Task: estimate the ML model of an optimally tuned hybrid with spin-orbit coupling result for Al$_{5}$Sb$_{3}$Te$_{3}$ [#17].
Answer: predicted E$_{g}$ 1.81 eV

Q: What does ML-HSE06 hybrid DFT give for AlCr$_{4}$Ta [#216]?
A: The predicted E$_{g}$ is 0.00 eV.

Task: estimate the ML-HSE06 hybrid DFT result for KNaIn4Si2Te3 [P-3m1].
Answer: predicted E$_{g}$ 0.75 eV

Task: estimate the ML-HSE06 hybrid DFT result for Sn$_{3}$SrTe$_{4}$ [#123].
Answer: predicted E$_{g}$ 0.47 eV

Task: estimate the ML-HSE06 hybrid DFT result for Se14H20O5 [P21].
Answer: predicted E$_{g}$ 2.42 eV

Q: What does ML-HSE06 hybrid DFT give for Cl$_{4}$K$_{2}$Pb [#42]?
A: The predicted E$_{g}$ is 4.13 eV.

Task: estimate the ML-HSE06 hybrid DFT result for F$_{3}$HgK [#185].
Answer: predicted E$_{g}$ 3.67 eV

Q: What does ML-GW (G0W0@r²SCAN) give for CoCu$_{2}$O$_{2}$S$_{2}$Sr$_{2}$ [#139]?
A: The predicted E$_{g}$ is 2.00 eV.

Task: estimate the ML-HSE06 hybrid DFT result for O$_{32}$PdZn$_{31}$ [#1].
Answer: predicted E$_{g}$ 1.82 eV

Task: estimate the ML-HSE06 hybrid DFT result for NbPd$_{2}$Si [#63].
Answer: predicted E$_{g}$ 0.00 eV

Q: What does ML-HSE06 hybrid DFT give for HfTc3Sn4O12 [I4mm]?
A: The predicted E$_{g}$ is 1.22 eV.

Task: estimate the ML-HSE06 hybrid DFT result for Cd$_{3}$GeN$_{2}$O$_{2}$ [#26].
Answer: predicted E$_{g}$ 1.15 eV

Task: estimate the ML-HSE06 hybrid DFT result for AlKMgP$_{2}$ [#12].
Answer: predicted E$_{g}$ 2.30 eV

Task: estimate the ML-DD-r²SCANH with spin-orbit coupling result for KAsP2O7 [P21/c].
Answer: predicted E$_{g}$ 8.55 eV

Task: estimate the ML-HSE06+D3 result for Al$_{2}$MgO$_{6}$Ti [#4].
Answer: predicted E$_{g}$ 5.15 eV

Task: estimate the ML-HSE06 hybrid DFT result for GeLi$_{3}$Ni$_{2}$S$_{6}$ [#12].
Answer: predicted E$_{g}$ 0.37 eV